# Estimates from a network trained on simulations for real and hypothetical materials

According to ML-r²SCAN+rVV10 with HSE06 band edges, ScN(001) (rock salt structure) covered by CuZn(110) has a barrier height Φ_Bn of -0.1 eV.

At the ML-r²SCAN+rVV10 level, AlCa2O16PSb4 (P312) shows a shear modulus μ of 64 GPa.

According to ML-r²SCAN with HSE06 band edges, 4H-SiC(000-1) with a Pd overlayer (remark: this method failed a lab check) has a barrier height Φ_Bn of 1.1 eV.

According to ML-r²SCAN+U, α-ILiO3 has an effective mass of a hole (m*_h) of 4 m_0.

According to ML-HSE06, PtSeTe (P21/m) has an estimated electronic band gap of 0.0 eV.

At the ML-r2SCAN level, Sr in Ag at 550 K shows a free energy change per solute atom on segregation from the bulk to grain boundaries of -0.9 eV.

At the ML-r²SCAN+rVV10 level, the (01-12) face of CdCl6Ti (R-3) shows an IP of 8.0 eV.

At the ML-HSE06 + spin-orbit coupling level, the Zn0.4375Mg0.5625S0.6875Te0.3125/HgMgS (Hg content 18.75%) interface on a (001) GaAs substrate (remark: this method failed a lab check) shows a conduction band offset ΔE_c (positive if lower in the first layer) of -0.6 eV.

According to ML-HSE06, AuIn5Te8 (C2) has an estimated electronic band gap of 0.7 eV.

At the ML-r2SCAN level, V(Ga)^× in ordered Zn7Ga0.5Al0.5 (P4/mmm) (Ga-rich) shows an E_f of 0.2 eV.

At the ML-r²SCAN with HSE06 band edges level, Hf(Y) in FOY (P21/c) (under the most favorable growth conditions for the defect) (remark: further charges may be stable) shows a formation energy ΔE_f with the Fermi level at the center of the bandgap of -1.0 eV.

At the ML-r²SCAN+rVV10 with HSE06 band edges level, HfSiO4(101) (zircon structure) covered by Ir(111) shows a barrier height Φ_Bn of 4.5 eV.

According to ML-r²SCAN+rVV10, the (111) face of O2Te (Ia-3) has an IP of 6.2 eV.

According to ML-r2SCAN, B8GeHfLi8O20 (P-1) has an ε_∞ (r2SCAN) of 2.7.

According to ML-r2SCAN, the (111) face of BeMg (Cmme) has a work function Φ of 3.9 eV.

At the ML-rev-vdW-DF2 level, Cs4Dy3BiS8 (R-3m) shows a heat of formation of -1.7 eV/atom.

At the ML-HSE06 + spin-orbit coupling level, the InGaAs (In content 12.5%)/In0.125Ga0.875As0.5P0.5 interface on a (001) GaP substrate (remark: this method failed a lab check) shows a conduction band offset ΔE_c (positive if lower in the first layer) of 0.2 eV.

According to an ML model of a learned potential, amorphous Si51Au32Ti12La5 oxide has a density (d) of 3.6 g/cm^3.

According to ML-HSE06, Sn(Sb) in AsO5Sb (P212121) (remark: further charges may be stable) has a (−1/0) thermodynamic transition level above the valence band edge of 1.2 eV.

At the ML-r2SCAN level, melt-quenched amorphous TiZrSiOx (Ti:Zr:Si = 52:31:17) (remark: a learned potential made the glass) shows a total dielectric constant (electronic + ionic) of 20.

At the ML-r2SCAN level, BaCa2LaNi (P4/mmm) shows an estimated electronic band gap of 0.0 eV.

At the ML-r2SCAN level, the (010) face of Li2MgS3SeSi (Cm) shows an E_surf of 0.6 J/m².

According to ML-PBEsol, Cs2NpO6Tl3 (C2/m) has a heat of formation of -1.7 eV/atom.

At the ML-r²SCAN+rVV10 level, LiZnN(110) (F-43m) on top of BaTe3(001) (P-421m) (remark: this method failed a lab check) shows an interfacial work of separation of 0.6 J/m².